Estimates from a network trained on simulations for possibly hypothetical materials:

When silicon aluminum lanthanum oxide glass (Al/(Si+Al+La) = 0.35, La/(Si+Al+La) = 0.15) is calculated with ML-r²SCAN (remark: a learned potential made the glass), the dielectric constant κ (static) is 7.9.
When tin tungsten zinc oxide glass (W/(Sn+W+Zn) = 0.21, Zn/(Sn+W+Zn) = 0.11) is calculated with ML-r²SCAN (remark: a learned potential made the glass), the dielectric constant κ (static) is 14.4.
When amorphous La52Si37Cu11 oxynitride with 54% N is calculated with ML-r²SCAN (remark: a learned potential made the glass), the dielectric constant κ (static) is 20.7.
When Ge–Te–S glass (57 at.% Ge, 17 at.% Te and 26 at.% S) is calculated with ML-r²SCAN (remark: a learned potential made the glass), the dielectric constant κ (static) is 24.2.